Values estimated by a neural network for real and hypothetical materials (not simulated directly)

ML-r2SCAN with HSE06 band edges run on BaAuO₂Cl in Cmcm, No. 63, vacancy on the Cl sublattice (V_Cl), in the growth limit that most favours this defect (remark: further charges may be stable) finished: defect formation energy at mid-gap = 1.10 eV
ML-r2SCAN with HSE06 band edges run on langasite-type Ca₃Al₃NbSi₂O₁₄, vacancy on the O sublattice (V_O), in the growth limit that most favours this defect (remark: further charges may be stable) finished: defect formation energy at mid-gap = -0.16 eV
ML-r2SCAN+rVV10 with HSE06 band edges run on Zn₂TeSe in P-4m2, No. 115, substitutional Tb on the Zn site (Tb_Zn), in the growth limit that most favours this defect (remark: further charges may be stable) finished: defect formation energy at mid-gap = 1.36 eV
ML-r2SCAN with HSE06 band edges run on calcium iridium phosphide (CaIr₂P₂) in P3₂21, No. 154, substitutional O on the P site (O_P), in the growth limit that most favours this defect (remark: further charges may be stable) finished: defect formation energy at mid-gap = 3.14 eV
ML-r2SCAN with HSE06 band edges run on La₃YSc₃AlO₁₂ in P1, No. 1, substitutional Ba on the Y site (Ba_Y), in the growth limit that most favours this defect (remark: further charges may be stable) finished: defect formation energy at mid-gap = 0.27 eV
an ML model of the study of a defect (r2SCAN+rVV10, against HSE06's band edges) run on cadmium zinc telluride (Cd₇ZnTe₈) in F-43m, No. 216, substitutional F on the Te site (F_Te) (remark: further charges may be stable) finished: ΔH_f of the defect at E_F = E_VBM + E_g/2 in its most favorable growth limit = 1.41 eV
ML-r2SCAN with HSE06 band edges run on Ag₃AsS₄ in Pmn2₁, No. 31, substitutional F on the S site (F_S), in the growth limit that most favours this defect (remark: further charges may be stable) finished: defect formation energy at mid-gap = 0.94 eV
ML-r2SCAN+rVV10 with HSE06 band edges run on silver zinc indium telluride (AgZnInTe₃) in Cm, No. 8, substitutional Pm on the Ag site (Pm_Ag), in the growth limit that most favours this defect (remark: further charges may be stable) finished: defect formation energy at mid-gap = 2.54 eV
ML-r2SCAN+rVV10 with HSE06 band edges run on La₈Se₃S₉ in Pc, No. 7, vacancy on the Se sublattice (V_Se), in the growth limit that most favours this defect (remark: further charges may be stable) finished: defect formation energy at mid-gap = -0.48 eV
ML-r2SCAN with HSE06 band edges run on La2OS2 in P21/c, O on S's site, in the growth that favours it most (remark: further charges may be stable) finished: defect formation energy at mid-gap = 1.03 eV
ML-r2SCAN with HSE06 band edges run on scandium selenide (Sc₂Se₃) in Fddd, No. 70, substitutional Bi on the Se site (Bi_Se), in the growth limit that most favours this defect (remark: further charges may be stable) finished: defect formation energy at mid-gap = 1.45 eV
ML-r2SCAN with HSE06 band edges run on Ag₅SbS₄ in Cmc2₁, No. 36, substitutional Ga on the Sb site (Ga_Sb), in the growth limit that most favours this defect (remark: further charges may be stable) finished: defect formation energy at mid-gap = 0.96 eV
ML-r2SCAN+rVV10 with HSE06 band edges run on copper magnesium tin telluride (Cu₂MgSnTe₄) in I-42m, No. 121, substitutional Sb on the Sn site (Sb_Sn), in the growth limit that most favours this defect (remark: further charges may be stable) finished: defect formation energy at mid-gap = 0.78 eV
an ML model of the study of a defect (r2SCAN+rVV10, against HSE06's band edges) run on Ge₂As₂Se₅ in P-3m1, No. 164, Ag interstitial (Agᵢ) (remark: further charges may be stable) finished: ΔH_f of the defect at E_F = E_VBM + E_g/2 in its most favorable growth limit = 0.85 eV
ML-r2SCAN with HSE06 band edges run on Sr₂CaTeO₆ in Pna2₁, No. 33, substitutional Sb on the Te site (Sb_Te), in the growth limit that most favours this defect (remark: further charges may be stable) finished: defect formation energy at mid-gap = -0.33 eV
ML-r2SCAN with HSE06 band edges run on strontium zinc arsenide (Sr₂Zn₂As₃) in C2/m, No. 12, substitutional Sn on the As site (Sn_As), in the growth limit that most favours this defect (remark: further charges may be stable) finished: defect formation energy at mid-gap = 1.51 eV